Learned estimates of DFT results for materials that may not exist.

| Crystal | Space group | Method | Remark | Result |
|---|---|---|---|---|
| Cs4AsS5 | C2/m | ML-r²SCAN and r²SCAN+rVV10 | - | static dielectric constant ε0 6.46 |
| a-Ge28S28Te44 | - | an ML model of a learned potential | - | mass density 4.37 g/cm³ |
| YCuS2(100)/BaSiN2(010) junction | - | ML-r²SCAN+rVV10 with HSE06 band edges | - | valence band discontinuity ΔEv (positive if higher in YCuS2) -1.96 eV |
| Y2KF7(01-12) slab | R-3m | ML-r2SCAN | - | specific surface energy 0.49 J/m^2 |
| KTaB2O6 | R-3 | ML-r2SCAN | - | modulus of elasticity in shear 34.8 GPa |
| SnAl2GaKP4 | P6_3mc | ML-HSE06 | - | predicted band gap 1.37 eV |
| Zn4MgBaSb4Se12 | C2/c | ML-r²SCAN+rVV10 | - | electron effective mass 0.50 mₑ |
| Hf4NaN5 | I4/m | ML-r2SCAN | - | Drude plasma frequency calculated with r2SCAN 5.23 eV |
| Ti4Nb2Al12SiPt8 | P63/mmc | ML-r2SCAN | - | E_form -0.94 eV/atom |
| Rb9Fr3Ge4S12 | P2/c | ML-r²SCAN+rVV10 | - | bulk modulus K 21.5 GPa |
| Tl(0001) on Si3N4(10−10) (β-silicon nitride structure) | - | ML-r²SCAN+rVV10 with HSE06 band edges | - | n-type Schottky barrier height 3.64 eV |
| Zn2NaCsP2 | P-3m1 | ML-r2SCAN | without LO-TO splitting | highest phonon wavenumber at q = 0 (without LO–TO splitting) 312 cm⁻¹ |